Estimates from a network trained on simulations for materials that may not exist (not simulated directly)

When a SnSe$_{2}$ (0001)/Ta$_{3}$N$_{5}$ (110) junction is calculated with ML-r2SCAN+rVV10 with HSE06 band edges, the valence band discontinuity ΔE$_{v}$ (positive if higher in the film) is -0.37 eV. When a rhombohedral Al$_{2}$O$_{3}$ (01$\bar{1}$2)/Zn$_{3}$P$_{2}$ (100) junction, coincidence cell 2 is calculated with ML-r2SCAN+rVV10 with HSE06 band edges, the valence band discontinuity ΔE$_{v}$ (positive if higher in the film) is -4.07 eV. We ran ML-r2SCAN+rVV10 with HSE06 band edges on a Se (10$\bar{1}$0)/CsPbF$_{3}$ (110) junction and found that its valence band discontinuity ΔE$_{v}$ (positive if higher in the film) is -0.30 eV. We ran ML-r2SCAN+rVV10 with HSE06 band edges on a PbSe (100)/Sr$_{3}$BiN (110) junction and found that its valence band discontinuity ΔE$_{v}$ (positive if higher in the film) is -1.05 eV. When a CaMg$_{2}$Sb$_{2}$ (0001)/Cs$_{2}$O (10$\bar{1}$4) junction, coincidence cell 2 is calculated with ML-r2SCAN+rVV10 with HSE06 band edges, the valence band discontinuity ΔE$_{v}$ (positive if higher in the film) is 1.49 eV. When I-42d ZnSnAs2(101) on P42/nmc ZrO2(001), fit 3 is calculated with ML-r2SCAN+rVV10 with HSE06 band edges, the valence band discontinuity ΔE$_{v}$ (positive if higher in the film) is 4.08 eV. We ran ML-r2SCAN+rVV10 with HSE06 band edges on an AgBr (111)/ZnGa$_{2}$O$_{4}$ (110) junction and found that its valence band discontinuity ΔE$_{v}$ (positive if higher in the film) is 1.96 eV. When a BAs (111)B/PbS (110) junction is calculated with ML-r2SCAN+rVV10 with HSE06 band edges, the valence band discontinuity ΔE$_{v}$ (positive if higher in the film) is 0.40 eV. We ran ML-r2SCAN+rVV10 with HSE06 band edges on an InSbS$_{3}$ (001)/tetragonal BaTiO$_{3}$ (100) junction, coincidence cell 2 and found that its valence band discontinuity ΔE$_{v}$ (positive if higher in the film) is 0.78 eV. When an InSe (0001) [P$\bar{6}$m2]/TaON (100) junction is calculated with ML-r2SCAN+rVV10 with HSE06 band edges, the valence band discontinuity ΔE$_{v}$ (positive if higher in the film) is 2.01 eV. We ran ML-r2SCAN+rVV10 with HSE06 band edges on a Sr$_{2}$SnS$_{4}$ (010)/zinc-blende BN (110) junction and found that its valence band discontinuity ΔE$_{v}$ (positive if higher in the film) is 1.81 eV. We ran ML-r2SCAN+rVV10 with HSE06 band edges on Fd-3m Ge(100) on P63/m LaBr3(11-20) and found that its valence band discontinuity ΔE$_{v}$ (positive if higher in the film) is 3.24 eV. We ran ML-r2SCAN+rVV10 with HSE06 band edges on a NaYS$_{2}$ (10$\bar{1}$4)/InSb (100) junction and found that its valence band discontinuity ΔE$_{v}$ (positive if higher in the film) is -2.40 eV. We ran ML-r2SCAN+rVV10 with HSE06 band edges on a Bi$_{2}$Se$_{3}$O$_{10}$ (100)/KSmS$_{2}$ (0001) junction (remark: 4f levels left out) and found that its valence band discontinuity ΔE$_{v}$ (positive if higher in the film) is -3.44 eV. When an AlInP$_{2}$ (100) [zincblende (110)]/TmNiSb (110) junction is calculated with ML-r2SCAN+rVV10 with HSE06 band edges (remark: 4f levels left out), the valence band discontinuity ΔE$_{v}$ (positive if higher in the film) is -0.99 eV. When a RbLaO$_{2}$ (10$\bar{1}$4)/Pd$_{3}$P$_{2}$S$_{8}$ (0001) junction is calculated with ML-r2SCAN+rVV10 with HSE06 band edges, the valence band discontinuity ΔE$_{v}$ (positive if higher in the film) is 1.33 eV.